ML-r2SCAN predicts that Ta79B19Hf2 metallic glass (remark: a learned potential made the glass; the modulus is about 15% above a fully relaxed glass's) has a Young's modulus of 181 GPa. ML-r2SCAN+rVV10 gives amorphous Zr45Pd29Bi26 oxide (remark: a learned potential made the glass) a Young's modulus of 84 GPa. ML-r2SCAN+rVV10 predicts that amorphous Al89Sr11 oxide (remark: a learned potential made the glass) has a Young's modulus of 132 GPa. ML-r2SCAN+rVV10 gives amorphous Si67Ca18Sc15 oxide (remark: a learned potential made the glass) a Young's modulus of 72 GPa. ML-r2SCAN+rVV10 predicts that amorphous Sb26Ta12Se62 (remark: a learned potential made the glass) has a Young's modulus of 23 GPa. ML-r2SCAN+rVV10 gives a-Ti0.58Hf0.42O1.15N0.57 (remark: a learned potential made the glass) a Young's modulus of 157 GPa. ML-r2SCAN+rVV10 predicts that a-Hf0.72Bi0.28O0.76N0.73 (remark: a learned potential made the glass) has a Young's modulus of 122 GPa. ML-r2SCAN+rVV10 predicts that amorphous La2O3/Bi2O3-doped SiO2 (15.3 mol% La2O3 and 2.4 mol% Bi2O3) (remark: a learned potential made the glass) has a Young's modulus of 67 GPa. ML-r2SCAN+rVV10 predicts that amorphous La oxynitride with 27% N (remark: a learned potential made the glass) has a Young's modulus of 68 GPa. ML-r2SCAN+rVV10 gives amorphous SrO/Al2O3-doped SiO2 (10.3 mol% SrO and 2.6 mol% Al2O3) (remark: a learned potential made the glass) a Young's modulus of 66 GPa. ML-r2SCAN predicts that Ni68W28Mo4 metallic glass (remark: a learned potential made the glass; the modulus is about 15% above a fully relaxed glass's) has a Young's modulus of 168 GPa. ML-r2SCAN+rVV10 predicts that amorphous In55Zn26Sn10Ga9 oxide (remark: a learned potential made the glass) has a Young's modulus of 108 GPa. ML-r2SCAN+rVV10 predicts that a-Al2O3-SiO2 (48.5 mol% SiO2, balance Al2O3) (remark: a learned potential made the glass) has a Young's modulus of 119 GPa. ML-r2SCAN+rVV10 predicts that a-MgO-SiO2-ZrO2-TeO2 (27 mol% ZrO2, 26 mol% SiO2 and 9 mol% TeO2, balance MgO) (remark: a learned potential made the glass) has a Young's modulus of 102 GPa. ML-r2SCAN+rVV10 gives amorphous C48B18N34 at 3.011 g/cm³ (remark: a learned potential made the glass) a Young's modulus of 539 GPa. ML-r2SCAN+rVV10 predicts that a-Ta2O5-Al2O3-HfO2 (31.7 mol% Ta2O5 and 27 mol% Al2O3, balance HfO2) (remark: a learned potential made the glass) has a Young's modulus of 121 GPa. ML-r2SCAN+rVV10 predicts that amorphous Si72Al28 oxynitride with 47% N (remark: a learned potential made the glass) has a Young's modulus of 168 GPa. ML-r2SCAN+rVV10 gives a-Al0.62Si0.38O0.99N0.47 (remark: a learned potential made the glass) a Young's modulus of 165 GPa. ML-r2SCAN+rVV10 gives amorphous La64B36 oxide (remark: a learned potential made the glass) a Young's modulus of 74 GPa. ML-r2SCAN+rVV10 gives a-ZnO-SnO2-ZrO2 (42 mol% SnO2 and 7 mol% ZrO2, balance ZnO) (remark: a learned potential made the glass) a Young's modulus of 116 GPa. ML-r2SCAN+rVV10 gives amorphous Ta79Ge21 oxide (remark: a learned potential made the glass) a Young's modulus of 86 GPa. ML-r2SCAN+rVV10 gives a-Si0.6Ge0.4O2 (remark: a learned potential made the glass) a Young's modulus of 58 GPa. ML-r2SCAN+rVV10 gives a-Se45As27Te18Ge10 (remark: a learned potential made the glass) a Young's modulus of 16 GPa. ML-r2SCAN+rVV10 gives amorphous Ge54Se26Te20 (remark: a learned potential made the glass) a Young's modulus of 33 GPa. ML-r2SCAN+rVV10 predicts that a-La0.45Ca0.32Al0.23O0.79N0.37 (remark: a learned potential made the glass) has a Young's modulus of 79 GPa. ML-r2SCAN+rVV10 predicts that a-N58Al38H4 (3.420 g/cm3) (remark: a learned potential made the glass) has a Young's modulus of 482 GPa. ML-r2SCAN+rVV10 gives amorphous Sn54Al37Si9 oxide (remark: a learned potential made the glass) a Young's modulus of 137 GPa. ML-r2SCAN+rVV10 gives amorphous Li54Si46 oxide (remark: a learned potential made the glass) a Young's modulus of 71 GPa. ML-r2SCAN+rVV10 predicts that a-Al2O3-K2O-MgO (23 mol% MgO and 18.6 mol% K2O, balance Al2O3) (remark: a learned potential made the glass) has a Young's modulus of 87 GPa. ML-r2SCAN+rVV10 predicts that amorphous C38Fe62 at 2.582 g/cm³ (remark: a learned potential made the glass) has a Young's modulus of 284 GPa. ML-r2SCAN+rVV10 gives amorphous N61Si20B11H8 at 2.865 g/cm³ (remark: a learned potential made the glass) a Young's modulus of 260 GPa. ML-r2SCAN+rVV10 predicts that a-B2O3-SiO2-BaO (27.4 mol% B2O3 and 20.4 mol% BaO, balance SiO2) (remark: a learned potential made the glass) has a Young's modulus of 44 GPa.